Neural-network predictions for possibly hypothetical materials (not calculations):

Crystal  Method  Interface energy per unit area [J/m^2]
Ta5Sb4 on an In2AsP (110) substrate  ML-DFT (r2SCAN)  0.84
dimolybdenum boride on a zinc telluride (110) substrate  ML-DFT (r2SCAN)  1.78
TaRu on a germanium (111) substrate  ML-DFT (r2SCAN)  0.30
VNi2Ga on an aluminum nitride (000-1) substrate  ML-DFT (r2SCAN)  2.15
Mo2N on Ge(001)  ML-DFT (r2SCAN)  1.19
RuSb on a gallium phosphide (110) substrate  ML-DFT (r2SCAN)  0.68
NbNi3 on a silicon (111) substrate  ML-DFT (r2SCAN)  -0.17
TaCr2 on GaP(001)  ML-DFT (r2SCAN)  0.79
Hf3Si2 on an AlGaN2 (000-1) substrate  ML-DFT (r2SCAN)  0.10
Nb3Au2 on an InGaP2 (001) substrate  ML-DFT (r2SCAN)  -0.05
VPt on a germanium (110) substrate  ML-DFT (r2SCAN)  0.68
dimolybdenum carbide on a silicon (110) substrate, with Sb segregation  ML-DFT (r2SCAN)  1.23
trinickel boride on a Cd2SeTe (001) substrate  ML-DFT (r2SCAN)  1.31
Y3Au2 on AlP(110)  ML-DFT (r2SCAN)  -0.57
Nb3Ga2 on 4H-SiC(000-1)  ML-DFT (r2SCAN)  2.21
TaSn2 on a CdZnTe2 (001) substrate  ML-DFT (r2SCAN)  0.78